Estimates for ideal, clean interfaces

{"compound": "film of W₂B(101) [I4/mcm] on GaGeTe(0001) [R-3m]", "method": "estimated r2SCAN+rVV10", "remark": "this method failed a lab check: work of separation", "work per unit area to separate the interface into two free surfaces [J m⁻²]": 1.48}